Estimated by a model fitted to DFT

Calculations on D8m W5Si3 (110) on orthorhombic Ag2SO4 (011) with estimated r2SCAN+rVV10 (remark: this method failed a lab check: work of separation) yield a work of separation of 2.01 J/m².